Estimates from a network trained on simulations for real and hypothetical materials:

Crystal & Space group & System & Theory & Result \\
\hline
triclinic Ba$_3$AlN$_3$ & P-1 & carriers: holes & ML-HSE06 with spin-orbit coupling where it matters, averaged at 300 K, over all directions & direction-averaged hole mass from HSE06 1.97 m_e \\
orthorhombic Ti$_7$GeO$_{16}$ & Immm & germanium–titanium anti-site defect pair, charge: 0 & ML-r²SCAN & close anti-site pair energy -0.30 eV \\